Ta3Co2PtAu (#65), (100) facet by ML-r2SCAN meta-GGA => surface energy σ 2.14 J m⁻²
AlSb (#186), Sb self-interstitial by ML-r²SCAN+rVV10 with HSE06 band edges (remark: further charges may be stable) => E(0/-) - E_VBM 0.76 eV
AuIn2(111)/GeS monolayer by ML-r²SCAN+rVV10 with HSE06 band edges (remark: this method failed a lab check) => Schottky barrier height for electrons 0.87 eV
Be2ZnTeS2 (#144), (11-24) facet by ML-r²SCAN+rVV10 => surface energy σ 0.60 J m⁻²
Y3Er3Co19Si5Ge18 (P6/mmm) by ML-r2SCAN meta-GGA => plasma energy 2.30 eV
BaCu6Ge2S8 (#57), substitutional N impurity at the S site, growth conditions giving the lowest defect formation energy by ML-r²SCAN with HSE06 band edges (remark: further charges may be stable) => energy of defect formation with the Fermi level at the gap centre 2.06 eV
LaAg2Au4 (I4/mmm) by ML-r2SCAN meta-GGA => bulk modulus K 108 GPa
Rb3InO3 (#14), at 300 kelvin by ML-r²SCAN+rVV10 => κ_lat without phonon-isotope scattering 0.83 W m-1 K-1
β-Al0.75In0.25GaO3/β-Al0.75Ga1.25O3 on β-AlGaO3(001) by an ML model of a dielectric-dependent hybrid with spin–orbit coupling (remark: this method failed a lab check) => VBM of β-Al0.75In0.25GaO3 relative to β-Al0.75Ga1.25O3 0.08 eV
NiAl(110) deposited on YF3(111) (β-YF3 type) by ML-r²SCAN+rVV10 with HSE06 band edges => Schottky barrier height for electrons 3.73 eV
MoB2O6 (#62), (010) facet by ML-r2SCAN meta-GGA => VBM depth below vacuum 8.40 eV
AlP0.375As0.625–Hg0.3125Zn0.6875S0.6875Se0.3125 heterointerface grown on Ge(110) by ML-HSE06 with spin–orbit coupling (remark: this method failed a lab check) => CBM of Hg0.3125Zn0.6875S0.6875Se0.3125 relative to AlAs0.625P0.375 -0.68 eV
Sr0.5Ba0.5HfO3–SrZrO3 heterointerface grown on CaHfO3(001) by an ML model of a dielectric-dependent hybrid with spin–orbit coupling (remark: this method failed a lab check) => VBM of Ba0.5Sr0.5HfO3 relative to SrZrO3 0.04 eV
WCr4Ir (F-43m) by ML-r2SCAN meta-GGA => predicted E_gap 0.00 eV
YPd2Sn (#225), (110) facet by ML-DFT (PBEsol) => vacuum work function 3.50 eV
Pd (R-3), (14-50) surface by ML-RPBE => *CO adsorption energy ΔE from RPBE -1.68 eV
LaTm3Se3S3 (I213), at 300 K by ML-r2SCAN meta-GGA => κ_lat without phonon-isotope scattering 1.87 W m-1 K-1
Al0.5625Ga0.4375As0.4375P0.5625–Al0.5Ga0.5As0.5Sb0.5 heterointerface grown on GaAs0.75P0.25(001) by ML-HSE06 with spin–orbit coupling (remark: this method failed a lab check) => CBM of Al0.5Ga0.5As0.5Sb0.5 relative to Al0.5625Ga0.4375As0.4375P0.5625 0.05 eV
Sb(0001)/PtSe2 monolayer by ML-r²SCAN+rVV10 with HSE06 band edges (remark: this method failed a lab check) => Schottky barrier height for electrons 0.41 eV
monolayer MoSSe (S side down) on HfTe2 by ML-r²SCAN+rVV10 with HSE06 band edges (remark: this method failed a lab check) => Schottky barrier height for electrons 0.50 eV
silicon strontium tantalum oxide glass (Sr/(Si+Sr+Ta) = 0.34, Ta/(Si+Sr+Ta) = 0.09) by ML-r2SCAN meta-GGA (remark: a learned potential made the glass) => predicted band gap including tail states 4.21 eV
PbVSbO6 (P4mm) by ML-r²SCAN+U => average electron effective mass 2.28 m_0
BaGa2O4 (#14), neutral Ga-site vacancy, Ga-rich conditions by ML-r2SCAN meta-GGA => defect formation energy 8.41 eV
Y2MnS4 (#227) by ML-r²SCAN+rVV10 => valence-band hole effective mass 1.24 m_0
Ca6Y9Ru5Pb5 (#19) by ML-r2SCAN meta-GGA => predicted E_gap 0.00 eV
CdZnTe2(001)/Zr5Ge3 interface by ML-r²SCAN with HSE06 band edges (remark: this method failed a lab check) => Schottky barrier height for electrons 0.71 eV
CsPTe2 (#74) by ML-HSE06 hybrid DFT => predicted E_gap 1.19 eV
In0.25Al0.125Ga0.625As–GaAs heterointerface grown on GaP(001) by ML-HSE06 with spin–orbit coupling (remark: this method failed a lab check) => CBM of GaAs relative to In0.25Al0.125Ga0.625As 0.20 eV
C2/m NbAs2(20-1) on C2/m MgMoO4(110) by ML-r²SCAN+rVV10 (remark: this method failed a lab check) => work of separation (WoS) 0.43 J m⁻²
Mg(0001) deposited on TiSi2(010) (C54 structure) by ML-r²SCAN+rVV10 (remark: this method failed a lab check) => interfacial cleavage energy 1.78 J m⁻²
SrCoO3 (#194), neutral O-site vacancy, O-rich conditions by ML-r2SCAN meta-GGA => defect formation energy 1.60 eV
La4Zn5P (#10), (210) facet by ML-r2SCAN meta-GGA => r2SCAN Ead(OOH) 1.53 eV